Estimates for ideal, clean interfaces

Crystal & Functional & Remark & Work of separation [J/m²] \\
\hline
Fm-3m CeO2(110) on Cmce BaB2Se6(001) & ML-estimated r²SCAN+rVV10 & - & 0.4 \\
cubic CuAu$_3$ (100) on top of rhombohedral NaInSe$_2$ (10$\bar{1}$4) & ML-estimated r²SCAN+rVV10 & this method failed a lab check: work of separation & 1.14 \\
Im-3m Cr(110) on P-6m2 WC(11-20) & ML-estimated r²SCAN+rVV10 & - & 4.75 \\
Pnma NiGe(001) on C2/c BiVO4(010) & ML-estimated r²SCAN+rVV10 & this method failed a lab check: work of separation & 0.97 \\
Pnma SrRuO3(100) on I-42d ZnSnP2(110) & ML-estimated r²SCAN+rVV10 & this method failed a lab check: work of separation & 1.55 \\
tetragonal Cr$_5$B$_3$ (001) on top of trigonal PbSb$_2$O$_6$ (10$\bar{1}$2) & ML-estimated r²SCAN+rVV10 & this method failed a lab check: work of separation & 3.78 \\
cubic Cs (100) on top of tetragonal In (001) & ML-estimated r²SCAN+rVV10 & - & 0.8 \\
tetragonal Ni$_3$P (110) on top of TiO$_2$ (110) [P4$_2$/mnm] & ML-estimated r²SCAN+rVV10 & this method failed a lab check: work of separation & 0.75 \\
Fd-3m PrMg2(100) on Pnma TiB(001) & ML-estimated r²SCAN+rVV10 & - & 3.6 \\
orthorhombic CrB (021) on top of monoclinic LaVO$_4$ (001) & ML-estimated r²SCAN+rVV10 & this method failed a lab check: work of separation & 2.23 \\
cubic RbMnF$_3$ (100) on top of cubic CaSe (100) & ML-estimated r²SCAN+rVV10 & - & 1.11 \\
P6/mmm MgB2(10-10) on R-3m NaInSe2(11-20) & ML-estimated r²SCAN+rVV10 & this method failed a lab check: work of separation & 1.31 \\
tetragonal CoPt (001) on top of trigonal Ni$_2$In$_3$ (10$\bar{1}$0) & ML-estimated r²SCAN+rVV10 & - & 3.47 \\
orthorhombic ZrGe (001) on top of tetragonal TeO$_2$ (110) & ML-estimated r²SCAN+rVV10 & this method failed a lab check: work of separation & 1.9 \\
Pnma Co2Si(100) on R-3 Pd20Te7(11-20) & ML-estimated r²SCAN+rVV10 & - & 3.16 \\
monoclinic Pt$_6$Si$_5$ (001) on top of tetragonal NbO$_2$ (100) & ML-estimated r²SCAN+rVV10 & this method failed a lab check: work of separation & 1.61 \\
TaN (10$\bar{1}$1) [P$\bar{6}$2m] on top of cubic NbIr$_3$ (110) & ML-estimated r²SCAN+rVV10 & - & 4.17 \\
hexagonal AlB$_2$ (0001) on top of cubic GaAs (111)A & ML-estimated r²SCAN+rVV10 & this method failed a lab check: work of separation & 1.56 \\
P-3m1 Ti2O(0001) on R-3c CaCO3(10-11) & ML-estimated r²SCAN+rVV10 & this method failed a lab check: work of separation & 1.1 \\
cubic YNi$_2$ (111) on top of rhombohedral Ni$_3$Se$_2$ (10$\bar{1}$1) & ML-estimated r²SCAN+rVV10 & - & 2.51 \\
tetragonal Pt$_3$Ge (101) on top of rhombohedral AlF$_3$ (10$\bar{1}$1) & ML-estimated r²SCAN+rVV10 & this method failed a lab check: work of separation & 0.39 \\
cubic LaS (100) on top of hexagonal InGaO$_3$ (11$\bar{2}$0) & ML-estimated r²SCAN+rVV10 & this method failed a lab check: work of separation & 2.54 \\
CaWO$_4$ (112)/Nb (110) interface & ML-estimated r²SCAN+rVV10 & this method failed a lab check: a work of adhesion's change between two substrates & 1.53 \\
cubic AuZn (110) on top of cubic MgAu (110) & ML-estimated r²SCAN+rVV10 & - & 2.38 \\